{"compound": "amorphous AgGaSe (atomic ratio Ag:Ga:Se = 18:6:76)", "method": "ML-r2SCAN+rVV10", "remark": "a learned potential made the glass", "mass density [g/cm³]": 5.35}
{"compound": "amorphous Ge31Sb18Se30Te21", "method": "ML-r2SCAN+rVV10", "remark": "a learned potential made the glass", "mass density [g/cm³]": 5.26}
{"compound": "amorphous GeSeS (atomic ratio Ge:Se:S = 57:24:19)", "method": "ML-r2SCAN+rVV10", "remark": "a learned potential made the glass", "mass density [g/cm³]": 4.45}
{"compound": "amorphous Ni81Hf13Mg6 oxide", "method": "ML-r2SCAN+rVV10", "remark": "a learned potential made the glass", "mass density [g/cm³]": 6.47}
{"compound": "amorphous Si76Zn18B6 oxide", "method": "ML-r2SCAN+rVV10", "remark": "a learned potential made the glass", "mass density [g/cm³]": 2.56}
{"compound": "amorphous TaZrIr (atomic ratio Ta:Zr:Ir = 57:35:8)", "method": "ML-r2SCAN", "remark": "a learned potential made the glass", "mass density [g/cm³]": 12.67}
{"compound": "amorphous Zr27.3Ge6O66.7", "method": "ML-r2SCAN+rVV10", "remark": "a learned potential made the glass", "mass density [g/cm³]": 5.32}
{"compound": "amorphous As31Se69", "method": "ML-r2SCAN+rVV10", "remark": "a learned potential made the glass", "mass density [g/cm³]": 4.37}
{"compound": "amorphous 57.1ZrO2-21.4Nb2O5-15P2O5-6.4Y2O3 (mol%)", "method": "ML-r2SCAN+rVV10", "remark": "a learned potential made the glass", "mass density [g/cm³]": 4.49}
{"compound": "amorphous Al19.5P14.7O65.9", "method": "ML-r2SCAN+rVV10", "remark": "a learned potential made the glass", "mass density [g/cm³]": 2.65}
{"compound": "amorphous Zn50Mn28In12Al10 oxide", "method": "ML-r2SCAN+rVV10", "remark": "a learned potential made the glass", "mass density [g/cm³]": 5.29}
{"compound": "amorphous GeSbTeS (atomic ratio Ge:Sb:Te:S = 9:15:48:28)", "method": "ML-r2SCAN+rVV10", "remark": "a learned potential made the glass", "mass density [g/cm³]": 4.88}
{"compound": "amorphous MgTeSeS (atomic ratio Mg:Te:Se:S = 48:15:6:31)", "method": "ML-r2SCAN+rVV10", "remark": "a learned potential made the glass", "mass density [g/cm³]": 3.53}
{"compound": "amorphous GeSbSe (atomic ratio Ge:Sb:Se = 27:8:65)", "method": "ML-r2SCAN+rVV10", "remark": "a learned potential made the glass", "mass density [g/cm³]": 4.35}
{"compound": "amorphous Si56Al29Ca15 oxide", "method": "ML-r2SCAN+rVV10", "remark": "a learned potential made the glass", "mass density [g/cm³]": 2.56}
{"compound": "amorphous Ge46Mo11Si4S39", "method": "ML-r2SCAN+rVV10", "remark": "a learned potential made the glass", "mass density [g/cm³]": 4.06}